Estimates, from a fitted model

# ML-estimated Poisson's ratio; ML-estimated formation enthalpy [eV per atom]
CaN is 0.23 -0.83
Ga4CO4 is 0.29 -1.72
Zr3SiC2 is 0.21 -1.01
Ta0.2Nb0.8C0.99 is 0.23 -0.73
Ba2Be3Ge4As8 is 0.23 -0.42
K2In3AgS6 (C2/c, No. 15) is 0.31 -0.92
HoZr2 is 0.31 -0.07
KEuTe2O8 (C2/c, No. 15) is 0.29 -1.89
HfRb4Al8 is 0.23 -0.13
KLaV4O12 (C2/c, No. 15) is 0.33 -2.65
Ag3As is 0.38 0.03
PrNd2 is 0.28 -0.06
Al7Pt10 is 0.33 -0.96
As0.394C1.576Ta is 0.24 -0.42
Ti2ZnNi2Ag2Rh2 is 0.34 -0.39
Mg3Ti3Ta2N2 is 0.25 -0.69
Ba3CoB3N3 is 0.29 -0.95
Zr3GaCP is 0.24 -1.14
Zn2Sb is 0.34 -0.04
Al0.1728Zn2.73Ga0.0072N2 (Ia-3, No. 206) is 0.31 -0.23
TiNbF is 0.29 -1.59
CaV2 is 0.32 0.13
K2Ga0.21Ge0.79Se3 (Imm2, No. 44) is 0.28 -1.05
Si0.25Sn0.75 (Fd-3m, No. 227) is 0.27 0.03